- In2AsP(001) with a K overlayer: ML-r2SCAN interface energy -0.45 J/m²
- Mg3H24C26I3N5 [Cc]: ML-r2SCAN+rVV10 (remark: without LO-TO splitting) highest zone-center phonon 3406 cm⁻¹
- AlAs0.375P0.625/In0.6875Al0.3125P heterojunction grown on GaAs(001): ML-HSE06 + SOC (remark: this method failed a lab check) electron barrier from the first layer into the second 0.43 eV
- AlAs(001) with a LaPt2 overlayer: ML-r2SCAN interface energy 0.23 J/m²
- calcium lutetium indium telluride Ca2LuInTe4 [Cmmm], at 300 K: ML-r2SCAN+rVV10 isotopically pure lattice thermal conductivity 2.69 W/(m K)
- amorphous GeTaSiOx (Ge:Ta:Si = 42:38:20): ML-r2SCAN+rVV10 (remark: a learned potential made the glass) formation energy -2.48 eV/atom
- TaO(AsO4) [P4/n], (001) surface plane, from the bulk band edges: ML-r2SCAN ionization energy 9.73 eV
- Cs3Hf2P5S18 [Cc]: ML-r2SCAN+rVV10 electron effective mass 3.5 electron masses